Estimated by a model fitted to DFT

{"compound": "monoclinic ZrO2", "space_group": "P21/c", "system": "F at an interstitial site next to one W atom in place of a host Zr atom", "method": "estimated HSE06", "remark": "shallow levels aren't counted", "transition level for +2/+1 relative to the VBM [eV]": 0.66}
{"compound": "CdTe", "system": "Ru_int with charge +3, zinc-blende", "method": "ML-r2SCAN", "hopping barrier for long-range diffusion [eV]": 0.98}
{"compound": "wurtzite GaN", "space_group": "P63mc", "system": "substitutional silicon on the gallium sublattice next to tantalum in place of one gallium atom", "method": "ML-predicted HSE06", "binding energy for Si_Ga(+1) + Ta_Ga(+1) → Si_Ga–Ta_Ga(+2) [eV]": -0.35}
{"compound": "polar orthorhombic HfO2", "system": "Mo substituting for Hf next to Re substituting for Hf", "method": "ML-estimated HSE06", "charge-conserving binding energy for Mo_Hf(-1) + Re_Hf(0) → Mo_Hf–Re_Hf(-1) [eV]": 0.4}